Formula & Theory & Remark & Mass per unit volume [g cm⁻³] \\
\hline
amorphous Ti55Nb45 oxide & ML-r2SCAN+rVV10 & a learned potential made the glass & 4.21 \\